## RbPtIO6 in No. 149
ML-r²SCAN results
remark: without LO-TO splitting
ω_max(Γ): 677 cm-1

## amorphous H57B26Al17
ML-r²SCAN results
remark: a learned potential made the glass
formation energy E_f: -0.42 eV/atom

## bilayer CoSO3
ML-r²SCAN+rVV10 results
remark: this method failed a lab check
work of separation: 0.320 J/m^2

## amorphous La2O3-SiO2 (34.2 mol% La2O3, balance SiO2)
ML-r²SCAN results
remark: a learned potential made the glass
DC dielectric constant: 14.3

## Nb2Pd5Pt5 in C2/m, (11-3) surface
ML-RPBE results
Ead of Cl using RPBE: -1.41 eV

## In0.0625Al0.9375As0.3125P0.6875/In0.5625Al0.4375As heterojunction, pseudomorphic on GaSb(001)
ML-HSE06 + SOC results
remark: this method failed a lab check
CBM of In0.5625Al0.4375As relative to In0.0625Al0.9375As0.3125P0.6875: -0.03 eV

## BeO (beryllium oxide) in No. 186, interstitial hydrogen atom
ML-HSE06 results
remark: further charges may be stable
(0/1-) CTL above the VBM: 5.67 eV

## GaAs/Al0.875Ga0.125As0.8125P0.1875 heterojunction, pseudomorphic on In0.1875Al0.8125As(001)
ML-HSE06 + SOC results
remark: this method failed a lab check
CBM of Al0.875Ga0.125As0.8125P0.1875 relative to GaAs: 0.16 eV

## Mg2Tl2Se5 bilayer
ML-r²SCAN+rVV10 results
remark: this method failed a lab check
work of separation: 0.284 J/m^2

## Hf in No. 194, dilute Ir dopant
ML-r²SCAN results
solution energy referenced to the solute's elemental chemical potential: -0.38 eV

## FrNa16Tl3F20 in Immm
ML-r²SCAN results
enthalpy of formation: -2.78 eV/atom

## amorphous In2O3-MgO-Al2O3 (36.1 mol% MgO and 18 mol% Al2O3, balance In2O3)
ML-r²SCAN+rVV10 results
remark: a learned potential made the glass
ρ: 5.46 g/cc